Surrogate-model predictions

surrogate HSE06 predicts that C on O's site next to Se on O's site in α-quartz SiO2 (P3221) has an association energy (> 0 is attractive) for C_O^0 + Se_O^0 ⇌ (C_O-Se_O)^0 of 1.01 eV.
ML-estimated HSE06 gives the complex formed by interstitial Cr and interstitial vanadium in cubic diamond (carbon) an association energy (> 0 is attractive) for Cr_i^+ + vanadium_i^+ ⇌ (Cr_i-vanadium_i)^2+ of 1.12 eV.
ML-HSE06 gives the complex formed by a Mg substitutional on Ga and interstitial Cr (Mg_Ga–Cr_i) in zinc-blende gallium phosphide an association energy (> 0 is attractive) for Mg_Ga^- + Cr_i^0 ⇌ (Mg_Ga-Cr_i)^- of 0.24 eV.
ML-estimated HSE06 predicts that Be on Si's site next to interstitial F in zinc-blende SiGe (F-43m) (an ordered alloy) has an association energy (> 0 is attractive) for Fermi energy at the conduction band edge of -0.31 eV.
ML-HSE06 predicts that the complex formed by a S substitutional on O and interstitial Cu (S_O–Cu_i) in rock-salt magnesium oxide has an association energy (> 0 is attractive) for S_O^0 + Cu_i^- ⇌ (S_O-Cu_i)^- of 0.71 eV.
surrogate HSE06 gives the complex formed by a C substitutional on Ga and a Si substitutional on Ga (CGa–SiGa) in ZB gallium arsenide an association energy (> 0 is attractive) for C_Ga^+ + Si_Ga^+ ⇌ (C_Ga-Si_Ga)^2+ of -0.2 eV.
estimated HSE06 gives the complex formed by interstitial F and interstitial Fe (F_i–Fe_i) in c-silicon an association energy (> 0 is attractive) for neutral defects of 1.26 eV.
ML-predicted HSE06 gives the complex formed by a C substitutional on Ga and interstitial O (C_Ga–O_i) in alpha-gallium nitride an association energy (> 0 is attractive) for C_Ga^+ + O_i^0 ⇌ (C_Ga-O_i)^+ of 1.42 eV.